# Machine-learning estimates for possibly hypothetical materials

SiO2/HfO2 (amorphous, dipole layer: B oxide, cation dose: 10.9×10¹⁴/cm²)
functional: ML-DFT-r2SCAN
remark: a learned potential made the glass; this method failed a lab check; the HfO2 is largely crystalline
ΔV_T: -0.140 V

SiO2/HfO2 (amorphous, dipole layer: Pb oxide)
functional: ML-DFT-r2SCAN
remark: a learned potential made the glass; this method failed a lab check; the HfO2 is largely crystalline
ΔV_T: -0.914 V

amorphous SiO2/HfO2 with an oxide layer of 50% Li and 50% Ce
functional: ML-DFT-r2SCAN
remark: a learned potential made the glass; this method failed a lab check; the HfO2 is largely crystalline
ΔV_T: -0.724 V

amorphous SiO2/HfO2 stack with an oxide layer whose cations are 75% gallium and 25% praseodymium
functional: ML-DFT-r2SCAN
remark: a learned potential made the glass; this method failed a lab check; the HfO2 is largely crystalline
ΔV_T: -0.135 V

amorphous SiO2/HfO2 with an oxide layer of P, at 3.6×10¹⁴ cations/cm²
functional: ML-DFT-r2SCAN
remark: a learned potential made the glass; this method failed a lab check; the HfO2 is largely crystalline
ΔV_T: -0.478 V

amorphous SiO2/HfO2 stack with an oxide layer whose cations are 50% cerium and 50% tin
functional: ML-DFT-r2SCAN
remark: a learned potential made the glass; this method failed a lab check; the HfO2 is largely crystalline
ΔV_T: -0.310 V

amorphous SiO2/HfO2 gate stack with 10.9×10¹⁴ cations/cm² in its 50% Ge–50% Zr oxide dipole layer
functional: ML-DFT-r2SCAN
remark: a learned potential made the glass; this method failed a lab check; the HfO2 is largely crystalline
ΔV_T: -0.083 V

amorphous SiO2/HfO2 stack with an oxide layer whose cations are 50% gadolinium and 50% praseodymium
functional: ML-DFT-r2SCAN
remark: a learned potential made the glass; this method failed a lab check; the HfO2 is largely crystalline
ΔV_T: -0.544 V

amorphous SiO2/HfO2 gate stack with 10.9×10¹⁴ cations/cm² in its 50% Ca–50% Sc oxide dipole layer
functional: ML-DFT-r2SCAN
remark: a learned potential made the glass; this method failed a lab check; the HfO2 is largely crystalline
ΔV_T: -0.524 V

amorphous SiO2/HfO2 stack with an oxide layer whose cations are 50% aluminum and 50% radium
functional: ML-DFT-r2SCAN
remark: a learned potential made the glass; this method failed a lab check; the HfO2 is largely crystalline
ΔV_T: -0.607 V

amorphous SiO2/HfO2 with an oxide layer of 50% Mo and 50% Yb
functional: ML-DFT-r2SCAN
remark: a learned potential made the glass; this method failed a lab check; the HfO2 is largely crystalline
ΔV_T: -0.122 V

amorphous SiO2/HfO2 stack with an oxide layer whose cations are 50% cerium and 50% promethium
functional: ML-DFT-r2SCAN
remark: a learned potential made the glass; this method failed a lab check; the HfO2 is largely crystalline
ΔV_T: -0.506 V

amorphous SiO2/HfO2 stack with an oxide layer whose cations are 50% rubidium and 50% praseodymium
functional: ML-DFT-r2SCAN
remark: a learned potential made the glass; this method failed a lab check; the HfO2 is largely crystalline
ΔV_T: -1.330 V

amorphous SiO2/HfO2 stack with an oxide layer whose cations are 50% gallium and 50% samarium
functional: ML-DFT-r2SCAN
remark: a learned potential made the glass; this method failed a lab check; the HfO2 is largely crystalline
ΔV_T: -0.249 V

amorphous SiO2/HfO2 stack with an oxide layer whose cations are 75% actinium and 25% niobium
functional: ML-DFT-r2SCAN
remark: a learned potential made the glass; this method failed a lab check; the HfO2 is largely crystalline
ΔV_T: -0.502 V

amorphous SiO2/HfO2 stack with an oxide layer whose cations are 75% gadolinium and 25% lithium
functional: ML-DFT-r2SCAN
remark: a learned potential made the glass; this method failed a lab check; the HfO2 is largely crystalline
ΔV_T: -0.616 V